Values estimated by a neural network for known or invented materials (not first-principles results):

| formula | space group | system | method | electron affinity [eV] |
|---|---|---|---|---|
| (0001) AgI surface | No. 164 | from the bulk band edges | ML-r²SCAN+rVV10 | 3.99 |